Estimated by a model fitted to DFT

surrogate HSE06 gives the Ti-on-Si substitution adjacent to Cl at a site normally held by Si in 4H-SiC (remark: shallow levels aren't counted) a ε(+2/+1) referenced to the valence band edge of 1.19 eV. estimated HSE06 predicts that the O interstitial next to Sn on the Zr sublattice in monoclinic ZrO2 [P21/c] (remark: shallow levels aren't counted) has a +1/0 level, VBM-referenced of 1.06 eV. ML-predicted HSE06 predicts that C on the Si sublattice paired with Sn on the Si sublattice at nearest-neighbour distance in beta-Si3N4 (remark: shallow levels aren't counted) has a transition level above valence band (+1/0) of 0.6 eV. ML-estimated HSE06 predicts that a complex of the C interstitial and F at an interstitial site at nearest-neighbour separation in wurtzite GaN [P63mc] (remark: shallow levels aren't counted) has a transition level above valence band (0/-1) of 2.52 eV. ML-estimated HSE06 predicts that Zn occupying one Si site next to interstitial Na in silicon (remark: shallow levels aren't counted) has a 0/-1 level, VBM-referenced of 0.26 eV. ML-HSE06 gives the Sc-on-Hf substitution adjacent to one As atom in place of a host O atom in HfO2 [Pca21] (remark: shallow levels aren't counted) a +4/+2 charge-state transition energy above the VBM of 1.92 eV. estimated HSE06 predicts that the P_Al-V_Al pair in α-Al2O3 [R-3c] (remark: shallow levels aren't counted) has a transition level above valence band (0/-1) of 1.29 eV. ML-HSE06 gives the Cd_Si-P_Si pair in zircon-type HfSiO4 (remark: shallow levels aren't counted) a transition level above valence band (+1/0) of 1.03 eV. ML-predicted HSE06 predicts that an interstitial Cl atom adjacent to an extra Be atom between lattice sites in cubic diamond (C) (remark: shallow levels aren't counted) has a ε(+1/0) above the valence band maximum of 3.24 eV. surrogate HSE06 gives As on N's site next to Se on N's site in wurtzite AlN (remark: shallow levels aren't counted) a transition level above valence band (+3/+2) of 0.35 eV.